Machine-learning estimates, not calculations

surrogate r²SCAN+rVV10 gives the Ir(111) (Fm3̄m)/TiAl(110) (P4/mmm) interface a work of separation W_sep of 5.31 J m⁻².
surrogate r²SCAN+rVV10 gives the MoC(101̄1) (P6̄m2)/Ca(111) (Fm3̄m) interface a work of separation W_sep of 2.25 J m⁻².
surrogate r²SCAN+rVV10 predicts that the VTc(111) (Pm3̄m)/W(110) (Im3̄m) interface has a work of separation W_sep of 5.14 J m⁻².
surrogate r²SCAN+rVV10 gives Na(110) on RhSi(110) (FeSi structure) (remark: this method has passed no lab check, and failed one on pairs that react) a work of separation W_sep of 1.59 J m⁻².